Properties predicted by machine learning for materials that may not exist (not calculations).

monoclinic Pr<sub>3</sub>SiBr<sub>5</sub> (C2/m) was studied in ML-r2SCAN+rVV10, where its hole mass equals 1.5 m_e. Within ML-r2SCAN, triclinic Cs<sub>4</sub>Rb<sub>2</sub>Na<sub>3</sub>Mg<sub>6</sub>H<sub>21</sub> (P1) is found to have a hole mass of 1.9 m_e.